Q: What does ML-r2SCAN+rVV10 give for NaTa3Si6N12 in P-62m?
A: The shear elastic modulus is 68 GPa.